orthorhombic CaIrGa in Imma; ML-DFT-r2SCAN; C66: 36.2 GPa
tetragonal LaAgSn₃ in I-4m2; ML-DFT-r2SCAN; C66: 16.2 GPa
orthorhombic La₂Cu₅Ge₅ in Pmmm; ML-DFT-r2SCAN; C66: 53.9 GPa
tetragonal RhCoIr₆ in P4/mmm; ML-DFT-r2SCAN; C66: 229.5 GPa
CuPt6Si in P4/mmm; ML-DFT-r2SCAN; C66: 95.5 GPa
orthorhombic CrTi₄N₆ in Cmcm; ML-DFT-r2SCAN; C66: 176.6 GPa
orthorhombic Er₂MoPd₃ in Immm; ML-DFT-r2SCAN; C66: 52.9 GPa
triclinic Ge₄As₇Se₉S in P-1; ML-r²SCAN+rVV10; C66: 12.2 GPa
tetragonal BeRhAsO₆ in P4₂nm; ML-r²SCAN+U; C66: 228.3 GPa
triclinic Sc₄Ge₃O₁₂ in P1; ML-DFT-r2SCAN; C66: 80.2 GPa
AlCo2AuN in P4/mmm; ML-DFT-r2SCAN; C66: 93.4 GPa
triclinic NaYbP₂S₆ in P-1; ML-r²SCAN+rVV10; C66: 13.1 GPa